Neural-network predictions for materials that may not exist (not calculations).

ML-r2SCAN+rVV10 run on hexagonal Lu3Hf2Bi3 (No. 193) finished: bulk modulus = 86 GPa
ML-r2SCAN run on tetragonal Mn2Au5Zn (No. 123) finished: bulk modulus = 132 GPa
ML-r2SCAN run on Cu2MgY6 (Immm) finished: bulk modulus = 50 GPa
ML-PBEsol run on cubic W4ZnSi3 (No. 229) finished: bulk modulus = 254 GPa
ML-r2SCAN run on tetragonal SrTl3Bi (No. 136) finished: bulk modulus = 33 GPa
ML-r2SCAN run on tetragonal Hf2Rh4BaSi (No. 123) finished: bulk modulus = 110 GPa
ML-r2SCAN+rVV10 run on rhombohedral BaCaTl4N2Sb2 (No. 166) finished: bulk modulus = 42 GPa
ML-r2SCAN+rVV10 run on monoclinic Ge10H8O8Zn (No. 15) finished: bulk modulus = 18 GPa